Cs5Ga3Se7 [C2/m] was studied in ML-r2SCAN+rVV10, where its formation energy from the elements equals -1.2 eV per atom. Within ML-r2SCAN+rVV10 with HSE06 band edges, Ta2Si (211) on top of Ag3PSe4 (110) (remark: this method failed a lab check) is found to have a Schottky barrier to the conduction band of 0.8 eV. Within ML-r2SCAN, HgNiSe4Zn2 (102) [I-42m, #121] is found to have a specific surface energy of 0.4 J m⁻². Within ML-HSE06, Br6RbU [R-3, #148] is found to have a predicted band gap E_g of 2.8 eV. V as a dilute alloying solute in Ir [Fm-3m, #225] was studied in ML-r2SCAN, where its solution energy E_sol (elemental solute reference) equals -2.0 eV. Ga2Mg6Nb6Ni27Pd2 [Pm, #6] was studied in ML-r2SCAN, where its ħω_p equals 1.9 eV. As9Mn6N2P2Ru [Cmmm, #65] was studied in ML-r2SCAN, where its formation energy from the elements equals -0.3 eV per atom. the wurtzite-structured BeO (11−20)/Cr (110) interface was studied in ML-r2SCAN+rVV10 with HSE06 band edges, where its Schottky barrier to the conduction band equals 4.8 eV. The (105) surface of Rb2TcI4Br2 [I4/mmm] was studied in an ML model of the study of adsorption in HSE06+D4 (starting from r2SCAN+rVV10's structures), where its CO adsorption energy (HSE06+D4) equals -0.3 eV. Within ML-HSE06, S6ScTb3 [Ia-3, #206] (remark: 4f levels left out) is found to have a predicted band gap E_g of 2.9 eV. Within ML-HSE06, Hf2N2S [C2, #5] is found to have a predicted band gap E_g of 2.6 eV. AcLaO3 (100) [Pnma, #62] was studied in ML-r2SCAN, where its ionization potential equals 4.8 eV. Fm-3m PbF2(111) on Fm-3m Tl2PtCl6(100) was studied in ML-r2SCAN+rVV10 with HSE06 band edges, where its band offset VBM(PbF2) − VBM(Tl2PtCl6) equals -0.6 eV. Within ML-r2SCAN, EuFeRhF3 [Fm-3m] is found to have a formation energy from the elements of -2.3 eV per atom. amorphous silicon-tellurium-selenium-sulfur (9 at.% Si, 34 at.% Te, 10 at.% Se and 47 at.% S) was studied in ML-r2SCAN+rVV10 (remark: a learned potential made the glass), where its ρ equals 3.8 g/cc. HNi (110) [Fm-3m, #225] was studied in ML-r2SCAN, where its WF equals 4.7 eV.